A fitted model's guesses for real and hypothetical materials (not calculations)

Calculations on monoclinic Ca2GeP2 (P21/c) with ML-HSE06 with spin-orbit coupling where it matters, over all directions yield an electron effective mass of 0.49 m₀.

Calculations on a Pb (111) coating on WC-terminated W2C (110) with ML-r2SCAN+rVV10 (remark: this method failed a lab check) yield an interfacial work of separation of 1.96 J/m2.

With ML-r²SCAN, we obtain for triclinic C8H15N3O3S(032) (P-1) an E_vac − E_VBM of 5.53 eV.

Calculations on the (0001) surface of IrO3 (R-3c) with ML-r²SCAN yield a r²SCAN adsorption energy of S of -0.15 eV.